| crystal | symmetry | system | theory | remark | result |
|---|---|---|---|---|---|
| Ba2Pd4GaSn | P-3m1 | (10-13) surface | ML-DFT (r2SCAN) | - | surface energy 0.82 J/m2 |
| NaTaO3/NaSbO3 on LaAl0.75Sc0.25O3(001) | - | - | an ML model of a dielectric-dependent hybrid+SOC | this method failed a lab check | hole barrier from the first layer into the second 0.48 eV |
| Pt impurity in W at T = 400 K | - | - | ML-DFT (r2SCAN) | - | free energy of segregation to grain boundaries -1.75 eV |
| La2YAu | P4mm | - | ML-DFT (r2SCAN) | - | formation energy -0.41 eV/atom |
| Mn2NiSb | Pmn21 | - | ML-DFT (r2SCAN) | - | resistivity at 300 K 64 μΩ cm |
| Ca2CdTe3 | Pnma | - | ML-r2SCAN and HSE06 | - | static dielectric constant 14.8 |
| Zn2C | C2/m | - | ML-DFT (r2SCAN) | - | predicted band gap 0.00 eV |
| InAs0.1875P0.8125/In0.625Al0.375As0.625P0.375 on In0.75Al0.25As(001) | - | - | ML-HSE06+SOC | this method failed a lab check | hole barrier from the first layer into the second -0.06 eV |
| Nb2MoCN2 | P21/c | - | ML-r2SCAN, quasi-harmonic to first order | - | mean linear thermal expansion at 300 K by r2SCAN 4.8 10⁻⁶/K |
| ThTa2O7 | C2/m | - | ML-DFT (r2SCAN) | - | electronic permittivity 4.99 |
| GaAs0.9375P0.0625/In0.5Al0.1875Ga0.3125P heterojunction, (001) orientation, at the in-plane lattice constant of GaAs | - | - | ML-HSE06+SOC | this method failed a lab check | hole barrier from the first layer into the second 0.56 eV |
| InAlAs2(110) with a V3Rh overlayer | - | - | ML-r2SCAN with HSE06 band edges | this method failed a lab check | electron barrier 0.50 eV |
| Im-3m Ir3Ge7(110) on Fm-3m Li2Se(111), fit 2 | - | - | ML-r2SCAN+rVV10 | this method failed a lab check | work of separation 0.63 J/m² |
| amorphous Sb19Si11Te61Se9 | - | - | an ML model of a learned potential | - | density 5.26 g/cm³ |
| Tl(0001) on V2C(111) (ζ-Fe2N structure) | - | - | ML-r2SCAN+rVV10 | this method failed a lab check | work of separation 1.85 J/m² |
| LiAgYCl5 | C2/c | (111) face | ML-DFT (r2SCAN) | - | ionization potential 6.95 eV |
| Pbam Pb3O4(100) on Pnma Bi2S3(100) | - | - | ML-r2SCAN+rVV10 with HSE06 band edges | - | valence offset (film less substrate) -0.49 eV |
| Mn14HgBr16 | P-1 | (1-10) face | an ML model of the study of adsorption in HSE06+D4 (starting from r2SCAN+rVV10's structures) | - | adsorption energy of CO by HSE06+D4 -0.51 eV |
| Bi in Ni at 700 K | - | - | ML-DFT (r2SCAN) | - | free energy of segregation to grain boundaries -1.15 eV |
| Sr2YBiO6 | Fm-3m | - | ML-hybrid DFT (HSE06) | - | electronic permittivity 3.86 |
| In0.0625Al0.25Ga0.6875N/GaN heterojunction, (10−10) orientation, at the in-plane lattice constant of Al0.5625Ga0.4375N | - | - | ML-HSE06+SOC | this method failed a lab check | hole barrier from the first layer into the second -0.11 eV |
| Hf9Ni11 | I4/m | (100) surface | ML-DFT (r2SCAN) | - | surface energy 2.15 J/m2 |
| a-Ge0.51Ta0.33Mg0.1Ti0.06Ox | - | - | ML-DFT (r2SCAN) | a learned potential made the glass | formation energy -2.52 eV/atom |
| Bi16Ni7TiO48 | C2/m | - | ML-r2SCAN+U | - | plasma frequency 0.72 eV |